Machine-learning estimates for real and hypothetical materials (not first-principles results)

When Pt$_5$Ga$_3$ on top of Ge(111) is calculated with ML-r2SCAN with HSE06 band edges (remark: this method failed a lab check), the n-type SBH is 0.71 eV. We ran ML-r2SCAN with HSE06 band edges on HfGe on top of CdSe(0001) (remark: this method failed a lab check) and found that its n-type SBH is -0.45 eV. We ran ML-r2SCAN with HSE06 band edges on Ti$_3$Pt on top of α-Ga$_2$O$_3$(0001) (remark: this method failed a lab check) and found that its n-type SBH is -0.04 eV. We ran ML-r2SCAN with HSE06 band edges on Pt$_3$Zn on top of GaAs(001) (remark: this method failed a lab check) and found that its n-type SBH is 0.69 eV.